| Compound | Symmetry | System | Method | Remark | Result |
|---|---|---|---|---|---|
| Li4 Nb1 O5 Rb1 | P-1, no. 2 | Li-on-Nb antisite, in the growth limit that most favours this defect | ML-r²SCAN with HSE06 band edges | further charges may be stable | formation energy (EF = Eg/2) 1.5 eV |
| Ag2 Ge1 S4 Sn1 | Pmn2_1, no. 31 | Sb substituting for Sn, in the growth limit that most favours this defect | ML-r²SCAN with HSE06 band edges | further charges may be stable | formation energy (EF = Eg/2) 0.7 eV |
| Cu1 K1 Sc2 Se4 | Cmcm, no. 63 | Hf substituting for Cu | an ML model of the study of a defect (r²SCAN, against HSE06's band edges) | further charges may be stable | defect formation energy at mid-gap under the most favorable growth conditions 2.2 eV |
| S2 Sc2 Se1 | Immm, no. 71 | interstitial H, in the growth limit that most favours this defect | ML-r²SCAN with HSE06 band edges | further charges may be stable | formation energy (EF = Eg/2) 1.1 eV |
| dibarium trisilicate | P2_1/c, no. 14 | Al substituting for Si, in the growth limit that most favours this defect | ML-r²SCAN with HSE06 band edges | further charges may be stable | formation energy (EF = Eg/2) 0.4 eV |
| Li2 Mg1 S4 Sn1 | I-4, no. 82 | Eu substituting for Mg | an ML model of the study of a defect (r²SCAN+rVV10, against HSE06's band edges, with one trapped carrier's self-interaction removed) | further charges may be stable | defect formation energy at mid-gap under the most favorable growth conditions 1.2 eV |
| InSe | C2/m | Br on Se's site, in the growth that favours it most | ML-r²SCAN+rVV10 with HSE06 band edges | further charges may be stable | formation energy (EF = Eg/2) 0.3 eV |
| Cu2S | P43212 | Mn on S's site, in the growth that favours it most | ML-r²SCAN with HSE06 band edges | further charges may be stable | formation energy (EF = Eg/2) 2.1 eV |
| scandium arsenate | I4_1/amd, no. 141 | N substituting for O, in the growth limit that most favours this defect | ML-r²SCAN with HSE06 band edges | further charges may be stable | formation energy (EF = Eg/2) 3.5 eV |
| Ac1 H2 I1 | P-3m1, no. 164 | Te substituting for I | an ML model of the study of a defect (r²SCAN+rVV10, against HSE06's band edges) | further charges may be stable | defect formation energy at mid-gap under the most favorable growth conditions 2.5 eV |
| calcium thiogallate | Cccm, no. 66 | Cl substituting for S, in the growth limit that most favours this defect | ML-r²SCAN with HSE06 band edges | further charges may be stable | formation energy (EF = Eg/2) 0.9 eV |
| Mg4Zn4TeS7 | F-43m | S vacancy, in the growth that favours it most | ML-r²SCAN with HSE06 band edges | further charges may be stable | formation energy (EF = Eg/2) 2.1 eV |
| Al1 Ca6 Ga1 N8 Ti2 | Pna2_1, no. 33 | interstitial H | an ML model of the study of a defect (r²SCAN, against HSE06's band edges) | further charges may be stable | defect formation energy at mid-gap under the most favorable growth conditions 0.6 eV |
| CdGa4As4S | R3m | Mg on Cd's site, in the growth that favours it most | ML-r²SCAN with HSE06 band edges | further charges may be stable | formation energy (EF = Eg/2) 0.3 eV |
| In8 P7 Sb1 | F-43m, no. 216 | interstitial H | an ML model of the study of a defect (r²SCAN+rVV10, against HSE06's band edges) | further charges may be stable | defect formation energy at mid-gap under the most favorable growth conditions 1.5 eV |
| Ca2 Nb1 O6 Rh1 | P2_1/c, no. 14 | N substituting for O | an ML model of the study of a defect (r²SCAN, against HSE06's band edges) | further charges may be stable | defect formation energy at mid-gap under the most favorable growth conditions 3.4 eV |
| O5 Sc2 Sn2 | C2/c, no. 15 | N substituting for O, in the growth limit that most favours this defect | ML-r²SCAN with HSE06 band edges | further charges may be stable | formation energy (EF = Eg/2) 1.8 eV |
| Al2 C1 S1 | I-42d, no. 122 | N substituting for S | an ML model of the study of a defect (r²SCAN, against HSE06's band edges, with one trapped carrier's self-interaction removed) | further charges may be stable | defect formation energy at mid-gap under the most favorable growth conditions 2.5 eV |
| Bi2 Mg1 O5 | Pbca, no. 61 | S substituting for O | an ML model of the study of a defect (r²SCAN, against HSE06's band edges, with one trapped carrier's self-interaction removed) | further charges may be stable | defect formation energy at mid-gap under the most favorable growth conditions 5.1 eV |
| Ba7 Bi4 O1 | C2/m, no. 12 | interstitial Mg | an ML model of the study of a defect (r²SCAN+rVV10, against HSE06's band edges) | further charges may be stable | defect formation energy at mid-gap under the most favorable growth conditions 0.3 eV |
| Ba3 S7 Sb2 | C2/c, no. 15 | P substituting for S, in the growth limit that most favours this defect | ML-r²SCAN+rVV10 with HSE06 band edges | further charges may be stable | formation energy (EF = Eg/2) 2.3 eV |
| In1 Li1 Mo3 O8 | P3m1, no. 156 | Mg substituting for Li, in the growth limit that most favours this defect | ML-r²SCAN with HSE06 band edges | further charges may be stable | formation energy (EF = Eg/2) 0.1 eV |
| Hg1 Mg1 Te2 | I-42d, no. 122 | interstitial H | an ML model of the study of a defect (r²SCAN+rVV10, against HSE06's band edges) | further charges may be stable | defect formation energy at mid-gap under the most favorable growth conditions 1.6 eV |
| cerium(IV) silicate | I4_1/amd, no. 141 | interstitial H, in the growth limit that most favours this defect | ML-r²SCAN with HSE06 band edges | further charges may be stable | formation energy (EF = Eg/2) 0.1 eV |
| As2 Ca1 Sn1 | I-42d, no. 122 | interstitial H | an ML model of the study of a defect (r²SCAN, against HSE06's band edges) | further charges may be stable | defect formation energy at mid-gap under the most favorable growth conditions 1.3 eV |
| SrMg2P2 | P63/mmc | Mg vacancy, in the growth that favours it most | ML-r²SCAN+rVV10 with HSE06 band edges | further charges may be stable | formation energy (EF = Eg/2) 1.9 eV |
| O11 P2 W2 | Pnma, no. 62 | Hf substituting for W, in the growth limit that most favours this defect | ML-r²SCAN with HSE06 band edges | further charges may be stable | formation energy (EF = Eg/2) 2.9 eV |
| Ir1 O6 Y3 | R-3, no. 148 | Hf substituting for Y, in the growth limit that most favours this defect | ML-r²SCAN with HSE06 band edges | further charges may be stable | formation energy (EF = Eg/2) 2.1 eV |
| lanthanum dititanate | P2_1/c, no. 14 | native Ti interstitial, in the growth limit that most favours this defect | ML-r²SCAN with HSE06 band edges | further charges may be stable | formation energy (EF = Eg/2) -1.5 eV |
| CaGaF5 | P212121 | F vacancy, in the growth that favours it most | ML-r²SCAN with HSE06 band edges | further charges may be stable | formation energy (EF = Eg/2) -0.1 eV |
| B2 Ba2 Mg1 O6 | R-3m, no. 166 | Be substituting for B, in the growth limit that most favours this defect | ML-r²SCAN with HSE06 band edges | further charges may be stable | formation energy (EF = Eg/2) -0.6 eV |
| Au1 Cu2 Te6 Y3 | P31m, no. 157 | Cu vacancy, in the growth limit that most favours this defect | ML-r²SCAN with HSE06 band edges | further charges may be stable | formation energy (EF = Eg/2) -0.3 eV |